Surrogate-model predictions

Zr₃Te(101) (I4̄) on a MnPd(110) (P4/mmm) substrate by ML-predicted r2SCAN+rVV10 => work per unit area to separate the interface into two free surfaces 2.9 J/m^2
K(100) (Im3̄m) on a PdGa(100) (P2₁3) substrate by ML-predicted r2SCAN+rVV10 => work per unit area to separate the interface into two free surfaces 1.1 J/m^2
Co(111) (Fm3̄m) on a RbTmS₂(101̄1) (R3̄m) substrate by ML-predicted r2SCAN+rVV10 (remark: this method failed a lab check: work of separation) => work per unit area to separate the interface into two free surfaces 1.1 J/m^2
Th(111) (Fm3̄m) on a Ti₃Al(101̄0) (P6₃/mmc) substrate by ML-predicted r2SCAN+rVV10 => work per unit area to separate the interface into two free surfaces 2.8 J/m^2